Machine-learning estimates, not calculations

- Pm-3m TmAu(110) on Pm-3m TbMg(110): estimated r2SCAN+rVV10 work of separation 2 J/m²
- Cu2ZnSnS4(001)/Cu2CdSnS4(001) junction: estimated r2SCAN+rVV10 work of separation 1 J/m²
- RuAl(110)/CaTi2O4(021) junction: estimated r2SCAN+rVV10 work of separation 3.4 J/m²
- Fm-3m Pt(110) on R-3m TlErS2(0001): estimated r2SCAN+rVV10 (remark: this method failed a lab check: work of separation) work of separation 1.3 J/m²
- Nb2C(201)/NbSb2(10-1) junction: estimated r2SCAN+rVV10 work of separation 2.3 J/m²
- I-43m Ca4Al6O13(100) on F-43m ZrCoBi(100): estimated r2SCAN+rVV10 work of separation 1.2 J/m²
- Ru(0001) bonded to TiAl-terminated Ti3AlN(001) (antiperovskite type): estimated r2SCAN+rVV10 (remark: this method has passed no lab check, and failed one on pairs that react) work of separation 4.7 J/m²
- P63/mmc WS2(0001) on P-3m1 Ge2As2Te5(0001): estimated r2SCAN+rVV10 work of separation 0.3 J/m²
- GeS(100)/LiI(111) junction: estimated r2SCAN+rVV10 work of separation 0.4 J/m²
- PrHg(110)/PtSe2(0001) junction: estimated r2SCAN+rVV10 work of separation 1.5 J/m²
- Pd3Te2(010)/LiOH(001) junction: estimated r2SCAN+rVV10 (remark: this method failed a lab check: work of separation) work of separation 0.3 J/m²
- Pd3P2S8(0001)/Ca3SiO(110) junction: estimated r2SCAN+rVV10 work of separation 1 J/m²